Properties predicted by machine learning for materials that may not exist

When the (010) face of Co5Fe2Ti (space group Pmmm) is calculated with ML-GGA-PBEsol, the work function Φ is 4.78 eV.

When Co2Cu (space group P-3m1) is calculated with ML-r²SCAN, the formation energy from the elements is 0.09 eV/atom.